Estimated by a model fitted to DFT

[estimated r²SCAN+rVV10] Pm-3m YbHg(100) on Fm-3m La(111): interface separation energy = 2.2 J/m²
[estimated r²SCAN+rVV10] Pr(0001)/Sr4As2O(001) interface (remark: this method failed a lab check: work of separation): interface separation energy = 0.9 J/m²